Estimates for ideal, clean interfaces

## orthorhombic ZrTe₅ (010)/fcc Al (110)
ML-r2SCAN+rVV10 results
work of separation: 0.53 J/m²

## cubic CsPbF₃ (110)/tetragonal PbTiO₃ (100)
ML-r2SCAN+rVV10 results
work of separation: 1.32 J/m²

## bcc Mo (111)/cubic ScPt₃ (100)
ML-r2SCAN+rVV10 results
work of separation: 4.46 J/m²

## L12 VIr₃ (110)/cubic InSb (110)
ML-r2SCAN+rVV10 results
remark: this method failed a lab check: work of separation
work of separation: 2.99 J/m²

## tetragonal TaAs (001)/orthorhombic TiSi (110)
ML-r2SCAN+rVV10 results
work of separation: 3.25 J/m²

## P-3m1 Ti2O(0001) on F-43m CdS(110)
ML-r2SCAN+rVV10 results
remark: this method failed a lab check: work of separation
work of separation: 2.68 J/m²

## orthorhombic Te₂SO₇ (010)/trigonal La₂O₂Se (011̄1)
ML-r2SCAN+rVV10 results
work of separation: 0.22 J/m²

## β′-NbRu (101)/orthorhombic SrZnO₂ (001)
ML-r2SCAN+rVV10 results
remark: this method failed a lab check: work of separation
work of separation: 2.45 J/m²

## P-6m2 NbN(10-11) on P63mc MoN(10-11)
ML-r2SCAN+rVV10 results
work of separation: 5.54 J/m²

## R-3m B6P(10-11) on Fm-3m HfO2(110)
ML-r2SCAN+rVV10 results
work of separation: 1.65 J/m²

## hexagonal MgB₂ (0001)/hexagonal YB₂ (101̄1)
ML-r2SCAN+rVV10 results
work of separation: 3.79 J/m²

## cubic InP (100)/orthorhombic CrSBr (001)
ML-r2SCAN+rVV10 results
work of separation: 0.21 J/m²